Learned estimates of DFT results for materials that may not exist.

Within ML-r2SCAN+rVV10, a neutral O vacancy in PuO2(SO4) (C2/c) (O-rich) is found to have a formation energy E_f of 1.9 eV. A neutral gold monovacancy in CaAuPd intermetallic (P-62m) (gold-rich environment) was studied in ML-DFT (r2SCAN), where its formation energy E_f equals 1.2 eV. A neutral Mg vacancy in MgPt3Ni2 (Cmmm) (Mg-rich) was studied in ML-DFT (r2SCAN), where its formation energy E_f equals 3.0 eV. A neutral palladium monovacancy in rubidium palladium oxide RbPd2O3 (R-3m) (palladium-rich environment) was studied in ML-DFT (r2SCAN), where its formation energy E_f equals 1.8 eV. Within ML-DFT (r2SCAN), a neutral scandium monovacancy in Zn3Sc intermetallic (Fm-3m) (scandium-rich environment) is found to have a formation energy E_f of 1.7 eV. A neutral sulfur monovacancy in nickel chromium sulfide NiCrS4 (Cmcm) (sulfur-rich environment) was studied in ML-DFT (r2SCAN), where its formation energy E_f equals 1.1 eV. A neutral aluminum monovacancy in aluminum bismuth arsenide Al2BiAs (I-42d) (aluminum-rich environment) was studied in ML-DFT (r2SCAN), where its formation energy E_f equals 2.8 eV. Within ML-r2SCAN+rVV10, a neutral gold monovacancy in CsAu(SeO4)2 (C2/m) (gold-rich environment) is found to have a formation energy E_f of 4.4 eV. Within ML-r2SCAN+rVV10, a neutral S vacancy in RbKSnSeS2 (P-1) (S-rich) is found to have a formation energy E_f of 1.5 eV. A neutral oxygen monovacancy in calcium iron oxide Ca2Fe9O13 (C2/m) (oxygen-rich environment) was studied in ML-DFT (r2SCAN), where its formation energy E_f equals 3.9 eV. A neutral Se vacancy in Ag3MnSe4 (I-42m) (Se-rich) was studied in ML-r2SCAN+rVV10, where its formation energy E_f equals 1.1 eV. Within ML-DFT (r2SCAN), a neutral S vacancy in O6Nb3Se2S3 (P21/m) (S-rich) is found to have a formation energy E_f of 0.9 eV. Within ML-r2SCAN+U, a neutral platinum monovacancy in zinc platinum chromium oxide ZnPtCrO3 (P1) (platinum-rich environment) is found to have a formation energy E_f of 0.4 eV. A neutral oxygen monovacancy in GdZr3AlSi3O15 (P-1) (oxygen-rich environment) was studied in ML-DFT (r2SCAN), where its formation energy E_f equals 6.0 eV. Within ML-DFT (r2SCAN), a neutral S vacancy in AgAlPbS4 (I-4) (S-rich) is found to have a formation energy E_f of 1.1 eV. Within ML-r2SCAN+rVV10, a neutral strontium monovacancy in strontium telluride SrTe3 (Cmcm) (strontium-rich environment) is found to have a formation energy E_f of 5.2 eV. A neutral nitrogen monovacancy in YSi2N3 (P-31m) (nitrogen-rich environment) was studied in ML-DFT (r2SCAN), where its formation energy E_f equals 4.1 eV. Within ML-DFT (r2SCAN), a neutral manganese monovacancy in Mn5Tl intermetallic (Cmmm) (manganese-rich environment) is found to have a formation energy E_f of 0.7 eV. Within ML-DFT (r2SCAN), a neutral N vacancy in Ra9MoW2N12 (Pc) (N-rich) is found to have a formation energy E_f of 2.2 eV. Within ML-DFT (r2SCAN), a neutral oxygen monovacancy in SrGeO2 (Pbcm) (oxygen-rich environment) is found to have a formation energy E_f of 4.6 eV. Within ML-HSE06+D3, a neutral sulfur monovacancy in KTl2BS3 (P21/m) (sulfur-rich environment) is found to have a formation energy E_f of 2.9 eV. Within ML-DFT (r2SCAN), a neutral gallium monovacancy in strontium gallium telluride SrGa2Te4 (P21) (gallium-rich environment) is found to have a formation energy E_f of 2.5 eV. A neutral molybdenum monovacancy in Mo2Ni9Ag intermetallic (P4/mmm) (molybdenum-rich environment) was studied in ML-DFT (r2SCAN), where its formation energy E_f equals 0.5 eV. Within ML-DFT (r2SCAN), a neutral sulfur monovacancy in rubidium platinum sulfide RbPt2S3 (R-3m) (sulfur-rich environment) is found to have a formation energy E_f of 2.7 eV.